At the ML-r2SCAN level, amorphous SiO2/HfO2 with an oxide layer of 50% Ag and 50% Sc (remark: a learned potential made the glass; this method failed a lab check; the HfO2 is largely crystalline) shows a threshold-voltage change (ΔVTH) of -0.736 V. According to ML-r2SCAN, a-SiO2/(Cs,V)Ox/a-HfO2 (Cs:V = 50:50 in the interlayer) (remark: a learned potential made the glass; this method failed a lab check; the HfO2 is largely crystalline) has a threshold-voltage change (ΔVTH) of -1.273 V. According to ML-r2SCAN, amorphous SiO2/HfO2 with an oxide layer of 75% V and 25% Ho (remark: a learned potential made the glass; this method failed a lab check; the HfO2 is largely crystalline) has a threshold-voltage change (ΔVTH) of -0.195 V. At the ML-r2SCAN level, a-SiO2/(Th,Ga)Ox/a-HfO2 (Th:Ga = 75:25 in the interlayer) (remark: a learned potential made the glass; this method failed a lab check; the HfO2 is largely crystalline) shows a threshold-voltage change (ΔVTH) of -0.291 V. According to ML-r2SCAN, a-SiO2/(La,Mo)Ox/a-HfO2 (La:Mo = 75:25 in the interlayer) (remark: a learned potential made the glass; this method failed a lab check; the HfO2 is largely crystalline) has a threshold-voltage change (ΔVTH) of -0.517 V. According to ML-r2SCAN, the amorphous SiO2/HfO2 interface modified by a layer of ytterbium oxide (remark: a learned potential made the glass; this method failed a lab check; the HfO2 is largely crystalline) has a threshold-voltage change (ΔVTH) of -0.253 V. According to ML-r2SCAN, a-SiO2/(Th,La)Ox/a-HfO2 (Th:La = 75:25 in the interlayer) (remark: a learned potential made the glass; this method failed a lab check; the HfO2 is largely crystalline) has a threshold-voltage change (ΔVTH) of -0.457 V. At the ML-r2SCAN level, amorphous SiO2/HfO2 with an oxide layer of 75% C and 25% Nb (remark: a learned potential made the glass; this method failed a lab check; the HfO2 is largely crystalline) shows a threshold-voltage change (ΔVTH) of -0.431 V. According to ML-r2SCAN, amorphous SiO2/HfO2 with an oxide layer of 75% Mg and 25% Sc (remark: a learned potential made the glass; this method failed a lab check; the HfO2 is largely crystalline) has a threshold-voltage change (ΔVTH) of -0.312 V. At the ML-r2SCAN level, a-SiO2/(V,Ti)Ox/a-HfO2 (V:Ti = 75:25 in the interlayer) (remark: a learned potential made the glass; this method failed a lab check; the HfO2 is largely crystalline) shows a threshold-voltage change (ΔVTH) of -0.220 V. At the ML-r2SCAN level, a-SiO2/(Pb,Sn)Ox/a-HfO2 (Pb:Sn = 50:50 in the interlayer) (remark: a learned potential made the glass; this method failed a lab check; the HfO2 is largely crystalline) shows a threshold-voltage change (ΔVTH) of -0.517 V. At the ML-r2SCAN level, amorphous SiO2/HfO2 with an oxide layer of 75% Cs and 25% Po (remark: a learned potential made the glass; this method failed a lab check; the HfO2 is largely crystalline) shows a threshold-voltage change (ΔVTH) of -1.936 V. At the ML-r2SCAN level, a-SiO2/(Na,Cs)Ox/a-HfO2 (Na:Cs = 75:25 in the interlayer) (remark: a learned potential made the glass; this method failed a lab check; the HfO2 is largely crystalline) shows a threshold-voltage change (ΔVTH) of -1.917 V. At the ML-r2SCAN level, a-SiO2/(Dy,U)Ox/a-HfO2 (Dy:U = 50:50 in the interlayer) (remark: a learned potential made the glass; this method failed a lab check; the HfO2 is largely crystalline) shows a threshold-voltage change (ΔVTH) of -0.189 V. At the ML-r2SCAN level, amorphous SiO2/HfO2 with an oxide layer of 50% Rb and 50% Y (remark: a learned potential made the glass; this method failed a lab check; the HfO2 is largely crystalline) shows a threshold-voltage change (ΔVTH) of -1.264 V. According to ML-r2SCAN, a-SiO2/(Ac,Be)Ox/a-HfO2 (Ac:Be = 75:25 in the interlayer) (remark: a learned potential made the glass; this method failed a lab check; the HfO2 is largely crystalline) has a threshold-voltage change (ΔVTH) of -0.493 V. At the ML-r2SCAN level, a-SiO2/(P,W)Ox/a-HfO2 (P:W = 75:25 in the interlayer) (remark: a learned potential made the glass; this method failed a lab check; the HfO2 is largely crystalline) shows a threshold-voltage change (ΔVTH) of -0.462 V. At the ML-r2SCAN level, amorphous SiO2/HfO2 with an oxide layer of 75% Na and 25% Lu (remark: a learned potential made the glass; this method failed a lab check; the HfO2 is largely crystalline) shows a threshold-voltage change (ΔVTH) of -1.337 V. At the ML-r2SCAN level, a-SiO2/(Ga,Ca)Ox/a-HfO2 (Ga:Ca = 75:25 in the interlayer) (remark: a learned potential made the glass; this method failed a lab check; the HfO2 is largely crystalline) shows a threshold-voltage change (ΔVTH) of -0.215 V. At the ML-r2SCAN level, a-SiO2/(Rb,La)Ox/a-HfO2 (Rb:La = 50:50 in the interlayer) (remark: a learned potential made the glass; this method failed a lab check; the HfO2 is largely crystalline) shows a threshold-voltage change (ΔVTH) of -1.376 V. At the ML-r2SCAN level, a-SiO2/(Na,Ac)Ox/a-HfO2 (Na:Ac = 75:25 in the interlayer) (remark: a learned potential made the glass; this method failed a lab check; the HfO2 is largely crystalline) shows a threshold-voltage change (ΔVTH) of -1.414 V. At the ML-r2SCAN level, a-SiO2/(Al,Pa)Ox/a-HfO2 (Al:Pa = 50:50 in the interlayer) (remark: a learned potential made the glass; this method failed a lab check; the HfO2 is largely crystalline) shows a threshold-voltage change (ΔVTH) of -0.006 V. According to ML-r2SCAN, amorphous SiO2/HfO2 with an oxide layer of 75% Ho and 25% Ce (remark: a learned potential made the glass; this method failed a lab check; the HfO2 is largely crystalline) has a threshold-voltage change (ΔVTH) of -0.411 V. At the ML-r2SCAN level, amorphous SiO2/HfO2 with an oxide layer of 75% Tl and 25% Zr (remark: a learned potential made the glass; this method failed a lab check; the HfO2 is largely crystalline) shows a threshold-voltage change (ΔVTH) of -0.977 V. According to ML-r2SCAN, amorphous SiO2/HfO2 with a mixed-oxide dipole layer (50% Ce, 50% Ra, 3.6×10¹⁴ cations/cm²) (remark: a learned potential made the glass; this method failed a lab check; the HfO2 is largely crystalline) has a threshold-voltage change (ΔVTH) of -0.744 V. According to ML-r2SCAN, a-SiO2/(Mo,Sn)Ox/a-HfO2 (Mo:Sn = 75:25 in the interlayer) (remark: a learned potential made the glass; this method failed a lab check; the HfO2 is largely crystalline) has a threshold-voltage change (ΔVTH) of -0.230 V. At the ML-r2SCAN level, a-SiO2/(Mo,Lu)Ox/a-HfO2 (Mo:Lu = 50:50 in the interlayer) (remark: a learned potential made the glass; this method failed a lab check; the HfO2 is largely crystalline) shows a threshold-voltage change (ΔVTH) of -0.114 V. At the ML-r2SCAN level, a-SiO2/(Ga,Na)Ox/a-HfO2 (Ga:Na = 50:50 in the interlayer) (remark: a learned potential made the glass; this method failed a lab check; the HfO2 is largely crystalline) shows a threshold-voltage change (ΔVTH) of -0.855 V. According to ML-r2SCAN, a-SiO2/(Dy,Pr)Ox/a-HfO2 (Dy:Pr = 75:25 in the interlayer) (remark: a learned potential made the glass; this method failed a lab check; the HfO2 is largely crystalline) has a threshold-voltage change (ΔVTH) of -0.449 V. According to ML-r2SCAN, a-SiO2/(Ac,Pm)Ox/a-HfO2 (Ac:Pm = 50:50 in the interlayer) (remark: a learned potential made the glass; this method failed a lab check; the HfO2 is largely crystalline) has a threshold-voltage change (ΔVTH) of -0.585 V. According to ML-r2SCAN, a-SiO2/(Pb,Ti)Ox/a-HfO2 (Pb:Ti = 50:50 in the interlayer) (remark: a learned potential made the glass; this method failed a lab check; the HfO2 is largely crystalline) has a threshold-voltage change (ΔVTH) of -0.487 V. At the ML-r2SCAN level, a-SiO2/(Yb,Ba)Ox/a-HfO2 (Yb:Ba = 75:25 in the interlayer) (remark: a learned potential made the glass; this method failed a lab check; the HfO2 is largely crystalline) shows a threshold-voltage change (ΔVTH) of -0.629 V.